ML-HSE predicts that monoclinic SrY4Se5 [C2/m] has an estimated energy gap of 0.00 eV.

ML-QSGW predicts that tetragonal In3GaAg3AsSe8 [I-4m2] has an estimated energy gap of 0.92 eV.

ML-HSE gives monoclinic C9H14O2 [P21] an estimated energy gap of 5.63 eV.

ML-DD-RSH-CAM with spin-orbit coupling gives trigonal Mg6Se7 [P-3m1] an estimated energy gap of 2.35 eV.